Properties predicted by machine learning for real and hypothetical materials:

Q: What does ML-r2SCAN give for tetragonal Pt<sub>4</sub>Eu<sub>2</sub>Si<sub>3</sub>Ge (#115)?
A: The interband ε2 (5 eV) is 7.3.

Task: estimate the ML-HSE06 result for tetragonal HfCs<sub>2</sub>I<sub>2</sub>Br<sub>4</sub> (#139).
Answer: estimated least direct gap with spin-orbit coupling 3.5 eV